Na2Ge3B3N3Se4 (P321); ML-HSE06; predicted band-gap energy: 1.8 eV
lanthana (Ama2); ML-G0W0 with spin-orbit coupling; predicted band-gap energy: 5.3 eV
Cs2Hf5ZnSi6N16 (P2/m); ML-HSE06; predicted band-gap energy: 3.1 eV
PuVBrF (R3m); ML-HSE06; predicted band-gap energy: 0.2 eV
Ga7AlO12 (P-1); ML-HSE06; predicted band-gap energy: 4.4 eV
KTbMo2O8 (Pbcn); ML-DD-r²SCANH with spin-orbit coupling (remark: 4f levels left out); predicted band-gap energy: 6.7 eV
Ga2AlP3 (Imm2); ML-G0W0 with spin-orbit coupling; predicted band-gap energy: 2.4 eV
La2MnZrS6 (P2_1/c); ML-HSE06; predicted band-gap energy: 2.2 eV
HgAl4P4Te (I-4); ML-HSE06; predicted band-gap energy: 2.0 eV
PbBiF7 (P2_1); ML-HSE06; predicted band-gap energy: 3.3 eV
BiIr5 (Cmc2_1); ML-HSE06; predicted band-gap energy: 0.0 eV
La3GaO6 (Ia-3); ML-HSE06; predicted band-gap energy: 2.9 eV
Mn3NiSnSe9O30 (Cc); ML-HSE06; predicted band-gap energy: 2.1 eV
C13H20O5 (P2_1); ML-HSE06; predicted band-gap energy: 5.8 eV
ordered Cd0.2Zn0.8Te (I-4m2); ML-HSE06; predicted band-gap energy: 2.0 eV
CrGa2Sb2 (Ibam); ML-HSE06; predicted band-gap energy: 0.0 eV